crystal & theory & remark & work of separation [J/m²] \\
\hline
Fm3̄m GeTe(111) grown on I4̄2d AgAlS₂(101), fit 2 & ML-r2SCAN+rVV10 & this method failed a lab check & 0.60 \\
Fm3̄m AgCl(110) grown on P1̄ In₄Sn₃O₁₂(001) & ML-r2SCAN+rVV10 & this method failed a lab check & 1.01 \\